Values estimated by a neural network for materials that may not exist (not calculations)

Crystal, Symmetry, System, Method, Result
trigonal Hf6N9RbZr2, #164, (02-21) facet, ML-r2SCAN, work function Φ 2.24 eV
Pd(100)/BiOI monolayer junction, -, -, ML-r2SCAN+rVV10, Wad (unrelaxed) 1.08 J m⁻²